Estimates, from a fitted model

ML-estimated formation enthalpy [eV per atom]
Rb2ErAgCl6 = -2.1
Sr2InSnN = -0.72
AsH12C4Br = -0.16
LuScSnO5 = -3.2
ErHSe = -1.5
AlCo3 = -0.25
NaAu = -0.28
HoLiS2Sb6Se9 = -0.59
Ga2Sb = -0.08
rhombohedral KGdO2 (R-3m, #166) = -3.0
TlPd = -0.29
O5Pb3 = -1.0
CoH2SeO5 = -1.0
Li2C2S4 = -0.52
TiNi2O = -1.2
ScI3 = -1.4
Fe2PI = -0.32
TaZn = -0.10
Tm2Mn3O6 = -2.9
cubic ZrAs0.6Hg2.4 (Pm-3m, #221) = -0.40
Cs2LiNdCl6 = -2.5
Tb2Fe2LuBO9 = -3.0
PdB2 = -0.13
PtF2 = -1.2